{"formula": "non-crystalline La18S45Sb37", "xc": "ML-r2SCAN+rVV10", "remark": "a learned potential made the glass", "mass density ρ_m [g/cm^3]": 5.00}